Neural-network predictions for materials that may not exist

Compound, Symmetry, Method, ρ(300 K) [μΩ·cm]
LaAl2Y2, P-3m1, ML-DFT-r2SCAN, 84
Ni₄MgAs₃, "P4/nmm, No. 129", ML-DFT-r2SCAN, 42.1